Surrogate-model predictions

estimated HSE06 gives Mn interstitial, q = 0 in cuprite Cu2O a migration barrier of 0.55 eV.